Estimated by a model fitted to DFT

HfW₂(111)/Nb₄AlC₃(0001) interface by surrogate r2SCAN+rVV10 => ideal work of separation 6.09 J/m²
lanthanum indate (001)/antimony selenide (100) interface by surrogate r2SCAN+rVV10 => ideal work of separation 0.59 J/m²
Fm-3m Ca(110) on I4/mmm TaNi2(110) by surrogate r2SCAN+rVV10 => ideal work of separation 2.28 J/m²
Fd-3m YRh2(100) on R-3m HgIn(11-20) by surrogate r2SCAN+rVV10 => ideal work of separation 2.86 J/m²
copper gallium diselenide (101)/strontium nitride bromide (0001) interface by surrogate r2SCAN+rVV10 => ideal work of separation 0.4 J/m²
YbIn(111)/thallium chloride (110) interface by surrogate r2SCAN+rVV10 (remark: this method failed a lab check: work of separation) => ideal work of separation 0.88 J/m²
Pm-3m VIr3(110) on I-42d CuGaS2(101) by surrogate r2SCAN+rVV10 (remark: this method failed a lab check: work of separation) => ideal work of separation 2.33 J/m²
Cu₆Sn₅(100)/lithium zinc phosphide (110) interface by surrogate r2SCAN+rVV10 (remark: this method failed a lab check: work of separation) => ideal work of separation 1 J/m²
dimolybdenum carbide (111) with a silver(111) overlayer by surrogate r2SCAN+rVV10 (remark: this method has passed no lab check, and failed one on pairs that react) => ideal work of separation 2.33 J/m²
P63/mmc Re(0001) on I-42m Cu2CdSnTe4(101) by surrogate r2SCAN+rVV10 (remark: this method failed a lab check: work of separation) => ideal work of separation 2.21 J/m²
Pt₆Si₅(001)/hexagonal yttrium disilicide (112̄0) interface by surrogate r2SCAN+rVV10 => ideal work of separation 2.56 J/m²
tetragonal barium titanate (210)/tin selenide (100) [Pnma] interface by surrogate r2SCAN+rVV10 => ideal work of separation 0.78 J/m²
niobium digermanide (0001)/gallium antimonide (100) interface by surrogate r2SCAN+rVV10 (remark: this method failed a lab check: work of separation) => ideal work of separation 1.62 J/m²
trititanium aluminide (101̄0)/aluminum(100) interface by surrogate r2SCAN+rVV10 => ideal work of separation 3.54 J/m²
HfIr₃(110)/dicobalt boride (101) interface by surrogate r2SCAN+rVV10 => ideal work of separation 5.26 J/m²
P63/mmc Pt2Si3(0001) on P63/mmc Ti3AlC2(0001) by surrogate r2SCAN+rVV10 => ideal work of separation 4.2 J/m²
YMg(110)/Ca₃Ti₂O₇(100) interface by surrogate r2SCAN+rVV10 (remark: this method failed a lab check: work of separation) => ideal work of separation 1.14 J/m²
tantalum(110)/barium hexafluorostannate (112̄0) interface by surrogate r2SCAN+rVV10 (remark: this method failed a lab check: work of separation) => ideal work of separation 2.6 J/m²
I4/mmm NbPd3(101) on Fm-3m ScSb(100) by surrogate r2SCAN+rVV10 => ideal work of separation 2.39 J/m²
scandium monoselenide (100)/CaZnF₄(101) interface by surrogate r2SCAN+rVV10 (remark: this method failed a lab check: work of separation) => ideal work of separation 1.08 J/m²
thorium dioxide (110) with a titanium aluminide (101) overlayer by surrogate r2SCAN+rVV10 (remark: this method failed a lab check: a work of adhesion's change between two substrates) => ideal work of separation 1.35 J/m²
cubic copper(I) iodide (111)A/RbSmS₂(0001) interface by surrogate r2SCAN+rVV10 => ideal work of separation 0.27 J/m²
InSiTe₃(0001)/GST(0001) interface by surrogate r2SCAN+rVV10 => ideal work of separation 0.36 J/m²
P4/mbm Nb3Si2(100) on I-42d CuInSe2(110) by surrogate r2SCAN+rVV10 (remark: this method failed a lab check: work of separation) => ideal work of separation 2.36 J/m²
Ba₂Nb₅O₉(001)/lead telluride (100) interface by surrogate r2SCAN+rVV10 (remark: this method failed a lab check: work of separation) => ideal work of separation 0.79 J/m²
cubic carbon(100)/Sr₃Sn₂O₇(100) interface by surrogate r2SCAN+rVV10 => ideal work of separation 1.58 J/m²
PdCoO₂(011̄5)/barium sulfide (100) interface by surrogate r2SCAN+rVV10 (remark: this method failed a lab check: work of separation) => ideal work of separation 1.15 J/m²
LaPt₂(110)/titanium disilicide (021) [Cmcm] interface by surrogate r2SCAN+rVV10 => ideal work of separation 3.19 J/m²
palladium monogermanide (111)/scandium aluminate (100) interface by surrogate r2SCAN+rVV10 (remark: this method failed a lab check: work of separation) => ideal work of separation 1.03 J/m²
Pmmn Cu3Al(100) on Pbca HfO2(011) by surrogate r2SCAN+rVV10 (remark: this method failed a lab check: work of separation) => ideal work of separation 1.36 J/m²
P63/mmc Co(0001) on Cmcm LaRh(001) by surrogate r2SCAN+rVV10 => ideal work of separation 2.74 J/m²
diamond-structured carbon(111) with a cobalt(0001) overlayer by surrogate r2SCAN+rVV10 (remark: this method failed its lab check) => ideal work of separation 2.39 J/m²